Output of a DFT surrogate (not calculations):

Formula	Symmetry	Case	Theory	Median phonon MFP for thermal transport [nm]
KNaHf2As6Se2O24	P1	at 300 K	ML-DFT (r2SCAN)	3.8
Er2MgSe4	#227	300 K	ML-r2SCAN+rVV10	118
Ag4MnSi2S7	#5	300 K	ML-DFT (r2SCAN)	8.5
BaErLiS3	#63	300 K	ML-DFT (r2SCAN)	25.8
MgCoPtO4	Imma	at 300 K	ML-r2SCAN+U	174
KV3O8 (potassium trivanadate)	#11	300 K	ML-DFT (r2SCAN)	6.7
CaGaMoO4	#74	300 K	ML-r2SCAN+U	48
BeGdO2Cl	#63	300 K	ML-DFT (r2SCAN)	11.5